## hexagonal Y₂Sc₄ZnIn₂ [P6̄2m, No. 189]
ML-r2SCAN results
interband ε2 (1 eV): 31